# Surrogate-model predictions (not calculations)

With ML-DFT-r2SCAN, we obtain for FeRhY2 [P4/mmm] an absorptive part ε_2 of the interband dielectric function averaged from 800 to 2500 nm of 34.
With ML-r2SCAN+rVV10, we obtain for TlYbSe2 [P63/mmc, hexagonal] a reflectance (λ = 650 nm) of 15 %.
Calculations on Al9Co5Ag12Au3 [Pmmn, orthorhombic] with ML-DFT-r2SCAN yield an interband ε_2 at 1.25 eV of 31.
Calculations on Ca4Rh3Pd [I4/mmm, tetragonal] with ML-DFT-r2SCAN yield a reflectance (λ = 633 nm) of 66 %.